# Properties predicted by machine learning for real and hypothetical materials (not calculations)

Compound  Method  Remark  Ideal work of separation [J m⁻²]
InSe(0001) (P6_3/mmc)/trigonal CuScS2(11-20) interface  ML-r2SCAN+rVV10  this method failed a lab check  0.33
orthorhombic GdAlO3(001)/orthorhombic NiSi(001) interface  ML-r2SCAN+rVV10  this method failed a lab check  2.02
hexagonal Nb3Se4(10-10)/cubic TiIr3(110) interface, lattice match 3  ML-r2SCAN+rVV10  this method failed a lab check  2.63
Pm-3m NiAl(110) on Fd-3m ZnGa2O4(110), fit 2  ML-r2SCAN+rVV10  this method failed a lab check  1.75
rhombohedral Sb(0001)/hexagonal Co(0001) interface  ML-r2SCAN+rVV10  this method failed a lab check  1.62
cubic RbI(100)/cubic CoAl2O4(111) interface  ML-r2SCAN+rVV10  this method failed a lab check  0.64
tetragonal Ta2Se(001)/cubic SrTiO3(100) interface, lattice match 2  ML-r2SCAN+rVV10  this method failed a lab check  0.52
tetragonal ZrH2(101)/tetragonal ZrO2(001) interface  ML-r2SCAN+rVV10  this method failed a lab check  1.63
tetragonal RuO2(110)/cubic SiC2N4(110) interface  ML-r2SCAN+rVV10  this method failed a lab check  0.80
orthorhombic PtGe2(101)/cubic HfW2(110) interface  ML-r2SCAN+rVV10  this method failed a lab check  4.28
Fm-3m SrSe(100) on P63/mmc V2AlC(0001)  ML-r2SCAN+rVV10  this method failed a lab check  1.55
orthorhombic Y3Ge5(011)/cubic CsPbBr3(110) interface, lattice match 2  ML-r2SCAN+rVV10  this method failed a lab check  0.70
cubic NbRh3(110)/trigonal GeO2(10-11) interface  ML-r2SCAN+rVV10  this method failed a lab check  2.58
tetragonal AgGaS2(101)/cubic ZnTe(100) interface, lattice match 2  ML-r2SCAN+rVV10  this method failed a lab check  0.60
cubic YNi2(111)/InSe(0001) (P6_3/mmc) interface  ML-r2SCAN+rVV10  this method failed a lab check  2.05
Fm-3m NiO(100) on I-42d AgAlS2(101), fit 2  ML-r2SCAN+rVV10  this method failed a lab check  0.95
orthorhombic YGe3(010)/hexagonal MoTe2(0001) interface  ML-r2SCAN+rVV10  this method failed a lab check  1.02
Fm-3m ZrN(100) on C2/m Lu2Si2O7(110), fit 2  ML-r2SCAN+rVV10  this method failed a lab check  1.19
cubic Cu(100)/hexagonal Ti2AlC(0001) interface  ML-r2SCAN+rVV10  this method failed a lab check  4.22
cubic LaRh2(110)/orthorhombic SrNbO3(010) interface  ML-r2SCAN+rVV10  this method failed a lab check  2.62
cubic Ta(110)/cubic PbS(110) interface  ML-r2SCAN+rVV10  this method failed a lab check  2.69
Fm-3m BaO(100) on P4/nmm BaHfN2(001)  ML-r2SCAN+rVV10  this method failed a lab check  1.11
W(110) (Im-3m)/rhombohedral CdCN2(11-20) interface  ML-r2SCAN+rVV10  this method failed a lab check  2.09
R-3m RbLuSe2(0001) on 4H SiC(0001)A  ML-r2SCAN+rVV10  this method failed a lab check  0.42